Calculated results with some random noise added

BN (F-43m), 1NN complex of substitutional Be on the B site with a single O atom replacing N
functional: approximate HSE06
remark: at or just beyond a band edge in HSE06
0/-2 level relative to the VBM: 6.25 eV

c-Si, B_Si substitution paired with a zinc atom occupying a silicon site
functional: approximate HSE06
binding energy, neutral complex from neutral partners: 0.73 eV

InP, Pd_i in the 0 charge state, zinc-blende
functional: approximate r2SCAN
activation energy for migration (in all three dimensions): 0.81 eV

β-Si3N4, Hf_Si substitution beside B substituting for Si
functional: approximate HSE06
remark: some electrons of B_Si–Hf_Si(-3) may be the host's own; some electrons of Hf_Si(-2) may be the host's own
complex binding energy with E_F at the conduction band's bottom: -0.26 eV

α-quartz SiO2, Al_Si-As_Si pair
functional: approximate HSE06
transition level above valence band (0/-2): 5.37 eV

SiC (F-43m), migration of interstitial lithium, 3C, charge +1
functional: approximate r2SCAN
migration barrier (in all three dimensions): 2.33 eV

zinc-blende GaP, single Ga vacancy in the first coordination shell of the H interstitial
functional: approximate HSE06
transition level above valence band (-1/-2): 0.93 eV

monoclinic ZrO2, Hf_Zr substitution paired with Mg in place of one Zr atom
functional: approximate HSE06
binding energy (positive if they attract) (Hf_Zr(0) + Mg_Zr(0) → Hf_Zr–Mg_Zr(0)): 0.26 eV

hafnon, HfSiO4, Al substituting for Si and B at a site normally held by Si side by side
functional: approximate HSE06
remark: Al_Si–B_Si can rearrange into a lower defect
reaction energy gain for Al_Si(-1) + B_Si(-1) → Al_Si–B_Si(-2): -0.36 eV

wurtzite GaN (P63mc), single F atom replacing N and the Mg-on-Ga substitution on neighbouring sites
functional: approximate HSE06
pair binding energy for a Fermi level at the valence band's top: 1.43 eV

zinc-blende GaAs, Se_As substitution next to a Si_Ga substitution
functional: approximate HSE06
complex binding energy, Se_As(+1) + Si_Ga(+1) → Se_As–Si_Ga(+2): -0.07 eV

CdTe, Mg_int carrying total charge +2, zinc-blende
functional: approximate r2SCAN
kinetic barrier to long-range diffusion (in all three dimensions): 0.78 eV

cubic In2O3, Zr on In's site next to interstitial O
functional: approximate HSE06
+1/-1 transition level relative to the CBM (downward): 0.68 eV

rutile SnO2, N on O's site next to N on O's site
functional: approximate HSE06
charge-neutral pair binding energy: -0.4 eV

β-Ga2O3, S on O's site next to interstitial O
functional: approximate HSE06
defect-pair binding energy for S_O(0) + O_i(-2) → S_O–O_i(-2): -0.02 eV

wurtzite AlN (P63mc), B at a site normally held by Al in the first coordination shell of the Al monovacancy
functional: approximate HSE06
remark: B_Al–v_Al can rearrange into a lower defect; v_Al can rearrange into a lower defect
fixed-charge binding energy (q = -1): 0.41 eV